Estimates for ideal, clean interfaces

cubic TiC (100)/trirutile MgTa₂O₆ (100) stack | surrogate r²SCAN+rVV10 (remark: this method failed a lab check: work of separation) | separation work: 1.3 J/m^2
hexagonal Tc (0001)/cubic YPt₃ (111) stack | surrogate r²SCAN+rVV10 | separation work: 4.03 J/m^2
B₂₇-TiB (001)/rock-salt NiO (100) stack | surrogate r²SCAN+rVV10 (remark: this method failed a lab check: work of separation) | separation work: 2.79 J/m^2
P42/nmc HfO2(001) on Pa-3 PtP2(100) | surrogate r²SCAN+rVV10 | separation work: 1.23 J/m^2
fcc Pb (110)/cubic ScNiSb (110) stack | surrogate r²SCAN+rVV10 (remark: this method failed a lab check: work of separation) | separation work: 1.37 J/m^2
cubic GaSb (110)/half-Heusler LiAlSi (110) stack | surrogate r²SCAN+rVV10 | separation work: 1.68 J/m^2
P-3m1 Ag2BaS2(0001) on P63mc CdS(0001)A | surrogate r²SCAN+rVV10 | separation work: 0.76 J/m^2
hexagonal AlB₂ (101̄1)/cubic LaZn (110) stack | surrogate r²SCAN+rVV10 | separation work: 2.32 J/m^2
orthorhombic LaRh (001)/C40 NbGe₂ (101̄0) stack | surrogate r²SCAN+rVV10 | separation work: 2.52 J/m^2
pyrite-type PdSb₂ (110)/cubic LaRu₂ (110) stack | surrogate r²SCAN+rVV10 | separation work: 2.77 J/m^2
Y(0001) on MoSi2(110) (molybdenum disilicide structure) | surrogate r²SCAN+rVV10 (remark: this method has passed no lab check, and failed one on pairs that react) | ideal work of separation (W_sep): 3.08 J/m^2
cubic LaCd (100)/monoclinic Nb₂Se₃ (101̄) stack | surrogate r²SCAN+rVV10 | separation work: 1.88 J/m^2
bcc Nb (110)/orthorhombic Ca₂SnO₄ (101) stack | surrogate r²SCAN+rVV10 (remark: this method failed a lab check: work of separation) | separation work: 2.2 J/m^2
Fm-3m Ir(111) on I4/mmm TiH2(101) | surrogate r²SCAN+rVV10 | separation work: 3.75 J/m^2
α-V₃S (101)/hexagonal Be (0001) stack | surrogate r²SCAN+rVV10 | separation work: 3.09 J/m^2
rock-salt TbAs (100)/L10 NbIr (101) stack | surrogate r²SCAN+rVV10 | separation work: 2.49 J/m^2